Formula	Method	Remark	Young–Dupré contact angle [°]
Pd(111) on ZrC(110) (rock salt structure)	ML-r²SCAN+rVV10	this method failed a lab check	1
Au(001) coating on C40-type VSi2(11−21)	ML-r²SCAN+rVV10	this method failed a lab check	28
Pd(111) coating on Co2Si-type Ni2Si(100)	ML-r²SCAN+rVV10	this method failed a lab check	13
Ti(0001) coating on B-type pentoxide-type Nb2O5(110)	ML-r²SCAN+rVV10	this method failed a lab check	60
Ce(001) coating on Sr-terminated orthorhombic perovskite-type SrHfO3(010)	ML-r²SCAN+rVV10	this method failed a lab check	95
Hf(0001) coating on olivine-type Mg2SiO4(100)	ML-r²SCAN+rVV10	this method failed a lab check	107
V(110) coating on TiSi2(010) (C49 type)	ML-r²SCAN+rVV10	this method failed a lab check	58
Ir(001) on ZrN(001) (rock salt structure)	ML-r²SCAN+rVV10	this method failed a lab check	76